Output of a DFT surrogate for known or invented materials (not calculations)

an ML model of the study of adsorption in HSE06+D4 (starting from r2SCAN+rVV10's structures) gives the orthorhombic BaAg2TiS4(0 1 0) surface [I222] a S adsorption energy (HSE06+D4) of 0.42 eV. ML-RPBE predicts that the (101) surface of NiCoSi2 [Pmn21] has an adsorption energy of CO calculated with the RPBE functional of -1.32 eV. an ML model of the study of adsorption in HSE06+D4 (starting from r2SCAN's structures) predicts that the orthorhombic BaClO6(1 1 1) surface [Amm2] has a F adsorption energy (HSE06+D4) of 1.17 eV. an ML model of the study of adsorption in HSE06+D4 (starting from r2SCAN's structures) gives the orthorhombic SrCa5Mg2(0 3 1) surface [Immm] a S adsorption energy (HSE06+D4) of -3.46 eV. an ML model of the study of adsorption in HSE06+D4 (starting from r2SCAN's structures) predicts that the monoclinic SrNiC(0 0 1) surface [C2/m] has a CO adsorption energy (HSE06+D4) of -1.26 eV. an ML model of the study of adsorption in HSE06 (starting from r2SCAN+rVV10's structures) gives the orthorhombic Li2Sc6Tl(0 1 0) surface [Fmmm] a HSE06-calculated oxygen adsorption energy ΔE_O of -3.61 eV. ML-RPBE predicts that the hexagonal UAuSn(20-23) surface [P6_3/mmc] has a DFT (RPBE) adsorption energy for N* of -1.29 eV. ML-r²SCAN gives the rhombohedral Mg2GaAl3S8(0001) surface [R-3m] a ΔE_H* (r2SCAN) of 0.10 eV. an ML model of the study of adsorption in HSE06 (starting from r2SCAN's structures) predicts that the hexagonal Th7CoPd2Au22(10-10) surface [P6_3/mmc] has a HSE06-calculated hydrogen adsorption energy ΔE_H of -0.44 eV. ML-RPBE predicts that the tetragonal Cu2Mo2MgSiO(0 0 1) surface [P4/nmm] has an adsorption energy of CO calculated with the RPBE functional of -0.60 eV. ML-r²SCAN gives the orthorhombic Co6Rh5Si6(1 1 0) surface [Amm2] a ΔE_O* (r2SCAN) of -0.49 eV. an ML model of the study of adsorption in HSE06 (starting from r2SCAN's structures) predicts that the (1 1 0) surface plane of monoclinic lanthanum vanadate (LaVO4) [C2/m] has a HSE06-calculated sulfur adsorption energy ΔE_S of 1.30 eV.